Machine-learning estimates, not calculations

4H-SiC, Bi_Si-N_i complex | ML-estimated HSE06 | binding energy (positive if they attract) (Fermi level at the valence band's top): -0.7 eV
polar orthorhombic HfO2, Mg_Hf substitution paired with W substituting for Hf | ML-estimated HSE06 | binding energy of the pair in charge state +2: 0.52 eV